# Values estimated by a neural network for known or invented materials (not first-principles results)

| Crystal | Space group | Method | Result |
|---|---|---|---|
| Sr9V3As2 | P-3m1 | ML-r2SCAN+rVV10 | ρ 3.37 g/cc |
| YIrH6 | P3_221 | ML-r2SCAN+SOC | spin splitting of the valence band 37.18 meV |